Source of all values: a machine-learned model estimating the named method's output, not calculations or measurements. Some random noise has been added.

The value we adopt for the ML-r²SCAN interface segregation energy (referenced to the dopant inside the semiconductor, negative if the best interface site attracts it) of the Ge_Si substitutional defect at an interface site in the Re (hcp)/Si(110) stack (remark: an idealized interface) is 0.0 eV.
With exchange and correlation described by ML-r2SCAN+rVV10, the relaxed work of adhesion for C40-structured TaSi₂(10-11) covered first with oxygen at a coverage of 1/2 ML and then with Sb(0001) (remark: this method has passed no lab check, and failed one on pairs that react) is 0.76 J/m2.
In this work, the relaxed separation work for the TiN(001)/BaO-terminated cubic perovskite-structured BaTiO₃(001) interface after the addition of a sheet density of 8.8e14 carbon atoms per cm² (remark: this method failed a lab check: a work of adhesion's change between two substrates) at the ML-r2SCAN+rVV10 level is about 0.6 J/m2.
If ML-r²SCAN is used for a single tellurium atom replacing Si at the junction of Gd and Si(001) (remark: an idealized interface), the resulting energy of segregation (dopant at the optimal interface site minus dopant in the semiconductor) is about -3.75 eV.
Note on a chlorine atom occupying a phosphorus lattice site next to an interstitial gold atom in zinc-blende InP: pairing energy for neutral pair from neutral constituents (positive if bound) with ML-HSE06 is 1.1 eV.
The ML-HSE06 result for the binding energy (neutral pair from neutral constituents, positive if bound) of a cadmium–nitrogen defect pair (Cd_Si–N_Si) in Si-I is 2.9 eV.
This section concerns an interface holding 0.62 ML of hydrogen between Ti(0001) and orthorhombic perovskite-structured LaScO₃(010) (remark: this method failed a lab check: a work of adhesion's change between two substrates), whose relaxed work of adhesion in ML-r2SCAN+rVV10 is 2.2 J/m2.
This section concerns interstitial nickel trapped by a cluster of two C substituted next to a vacancy in Ge, whose capture energy (drop in energy on adding one neutral interstitial to the neutral cluster) in ML-HSE06 is 3.2 eV.
According to ML-r²SCAN, the interfacial segregation energy for one platinum atom in an interstitial position at the interface that Si(001) forms with La₃In (remark: an idealized interface) equals -2.9 eV.
In the ML-HSE06 description of interstitial B next to interstitial Ta in cubic Sc2O3 (Ia-3), the binding energy E_b for neutral defects (positive means attraction) is 0.7 eV.
ML-r²SCAN predicts the interface segregation energy for the PtGe/Si(111) interface with the oxygen interstitial (remark: an idealized interface) to be -0.4 eV.
In the ML-r²SCAN description of the O_i defect sitting between the RhSi film and the SiGe(001) surface (remark: an idealized interface), the minimum segregation energy (interface minus semiconductor interior, at the most favourable site) is -0.95 eV.
